Machine-learning estimates, not calculations

[ML-estimated r2SCAN+rVV10] Pd(001)/GaN(10−10) interface (remark: this method failed its lab check): ideal work of separation (W_sep) = 2.6 J/m²
[ML-estimated r2SCAN+rVV10] C2 Ni5Ge3(110) on C2/m Ga2O3(100) (remark: this method failed a lab check: work of separation): separation work = 0.9 J/m²